compound; symmetry; case; method; remark; result
BaY2TiO6; C2/m, monoclinic; (20-3) surface; ML-r²SCAN; -; ionization energy 5.49 eV
12R-Ba4CeMn3O12; -; (11-23) surface; an ML model of the study of adsorption in HSE06+D4 (starting from r2SCAN's structures); -; adsorption energy of H by HSE06+D4 -1.69 eV
Ta (110)/Si3P4 (10-10) [P63/m] interface; -; -; ML-r2SCAN+rVV10; this method failed a lab check; work of separation 3.49 J/m²
BaCu3InS4; Ama2, orthorhombic; (110) surface; an ML model of the study of adsorption in HSE06 (starting from r2SCAN's structures); -; adsorption energy of CO by HSE06 -0.61 eV
non-crystalline TiSiAlON (18.7 at.% Ti, 11.8 at.% Si, 7.6 at.% Al, 40.2 at.% O and 21.6 at.% N); -; -; ML-r²SCAN; a learned potential made the glass; estimated gap with tail states 2.00 eV
DyNi4As2; P42/mnm, tetragonal; -; ML-r²SCAN; -; phonon-limited resistivity at 300 K 38.4 μΩ cm
TiAlCo2Pd2; Pmm2, orthorhombic; (010) surface; ML-r²SCAN; -; work function 4.58 eV
β-Al0.75Ga1.25O3/β-Al1.5Ga0.5O3 interface grown on β-Al0.5Ga1.5O3(010); -; -; an ML model of a dielectric-dependent hybrid+SOC; this method failed a lab check; electron barrier from the first layer into the second 0.72 eV